Estimates, from a fitted model

Columns: ML-estimated incompressibility [GPa]; ML-estimated Young's modulus [GPa]; ML-estimated volume per atom [Å^3]
Cs4HF5 | 22.9 24 23.3
sodium magnesium zinc chloride (NaMg3ZnCl9) | 24.9 30 23.0
vanadium boride (VB4) | 241 540 7.65
Au0.2Pd0.8Te2 | 63 71 24.5
magnesium nickel phosphide (Mg1.54Ni12.46P7) | 176 160 11.95
Sc6TiTe2 | 69 100 22.6
erbium manganese sulfide (ErMn2S5) | 62 90 19.29
lutetium cadmium neodymium oxide (LuCd4Nd3O10) | 132 130 14.44